Output of a DFT surrogate for real and hypothetical materials (not first-principles results)

When V_Te (q = 0) in Li2Al5Cu3Te10 in P21, No. 4 (Te-rich chemical potentials) is calculated with ML-r2SCAN, the E_f is 2.8 eV.
When V_Ba (q = 0) in ordered Ba0.6Sr0.4Co2As2 in P21/c, No. 14 (Ba-rich chemical potentials) is calculated with ML-r2SCAN, the E_f is 3.0 eV.
When a neutral Sc vacancy in LiScSb2 in P4/nmm (Sc-rich) is calculated with ML-r²SCAN+rVV10, the E_f is 3.6 eV.
We ran ML-r2SCAN on V_Co (q = 0) in SrAuCo in Pnma, No. 62 (Co-rich chemical potentials) and found that its E_f is 0.2 eV.